Formula, Space group, Theory, Phonon free energy F_ph(298 K) [meV atom⁻¹]
Rb3RhS3, P21/c, ML-r2SCAN+rVV10, -44
Tm2O3, P-3m1, ML-DFT (r2SCAN), 23
CrI2, C2/m, ML-r2SCAN+U+rVV10, -64
H12C10N4Cl2O9, Pc, ML-r2SCAN+rVV10, 168
GaPO3, Cmcm, ML-r2SCAN+U, 54
SrNiSi2O6, C2/c, ML-r2SCAN+U, 64
OsCr2Se4, Fd-3m, ML-DFT (r2SCAN), -18
Pd8In2Te, P4/mmm, ML-DFT (r2SCAN), -41
CuSc7O12, Pm-3n, ML-DFT (r2SCAN), 47
SrCa2Se3, Immm, ML-DFT (r2SCAN), -33
ordered K21Al5.5Ga0.5Sb10.5As2.5, P21/m, ML-r2SCAN+rVV10, -53
AgH2C10O8S4, P-1, ML-DFT (r2SCAN), 101
Zr3O3N2, Cm, ML-DFT (r2SCAN), 45
C11H12O2S2, P21, ML-r2SCAN+U, 185
CuZr2N3, P-6m2, ML-DFT (r2SCAN), 34
MgMoSe3S, P-6m2, ML-r2SCAN+rVV10, -8
Zr2PoGa3, C2221, ML-DFT (r2SCAN), -34
ZnSi2O5, Pnma, ML-DFT (r2SCAN), 71
Yb2InN, Cmcm, ML-DFT (r2SCAN), -34
BaCe(PO4)2, C2/m, ML-DFT (r2SCAN), 51
K2Te2O7, C2/c, ML-DFT (r2SCAN), 31
CuInCr4Al8, P4, ML-DFT (r2SCAN), 5
BaGe2O6, Cmcm, ML-DFT (r2SCAN), 44
Ba2V2O7, C2/m, ML-DFT (r2SCAN), 23
Cs2CoTiO4, Cmc21, ML-r2SCAN+U, 1
FeMoO3, C2/c, ML-r2SCAN+U, 40
CsK2Tm(PO4)2, C222, ML-DFT (r2SCAN), 37
K2GeP, Cmcm, ML-r2SCAN+rVV10, -39
K2NiO2, I4/mmm, ML-r2SCAN+U+rVV10, -5
ZrNiIrAl, F-43m, ML-DFT (r2SCAN), -13
AlMoO3, C2/c, ML-r2SCAN+U, 60
SrCrO4, Pbcn, ML-DFT (r2SCAN), 36